A fitted model's guesses for real and hypothetical materials (not calculations)

With ML-r2SCAN+rVV10, we obtain for Ca3AlAs3 (space group Pnma) an average lattice thermal conductivity κ_L at room temperature without isotope scattering (Boltzmann transport equation, r2SCAN) of 2.69 W/m·K.
Calculations on Pb2PdCl6 (space group P21/c) (at 300 K) with ML-r2SCAN+rVV10 yield an isotopically pure κ_ph of 0.59 W/m·K.
With ML-r2SCAN+rVV10, we obtain for K2CdGeTe3Se (space group P-1) (temperature: 300) an average lattice thermal conductivity κ_L at room temperature without isotope scattering (Boltzmann transport equation, r2SCAN) of 0.45 W/m·K.
Calculations on Fr3CsY4Mn4Se12 (space group P2/m) (temperature: 300) with ML-r2SCAN+rVV10 yield an average lattice thermal conductivity κ_L at room temperature without isotope scattering (Boltzmann transport equation, r2SCAN) of 0.93 W/m·K.
Calculations on Be8GeSi2As2O7 (space group P-4m2) (temperature: 300) with ML-r²SCAN yield an average lattice thermal conductivity κ_L at room temperature without isotope scattering (Boltzmann transport equation, r2SCAN) of 51 W/m·K.
With ML-r²SCAN, we obtain for RaBeSbCl (space group P4/nmm) (temperature: 300) an average lattice thermal conductivity κ_L at room temperature without isotope scattering (Boltzmann transport equation, r2SCAN) of 3.5 W/m·K.
Calculations on Na2Hg2CdS4 (space group Pbcn) (temperature: 300) with ML-r2SCAN+rVV10 yield an average lattice thermal conductivity κ_L at room temperature without isotope scattering (Boltzmann transport equation, r2SCAN) of 0.77 W/m·K.
Calculations on KSnAs (space group P6_3mc) (300 K) with ML-r²SCAN yield an isotopically pure κ_ph of 3.3 W/m·K.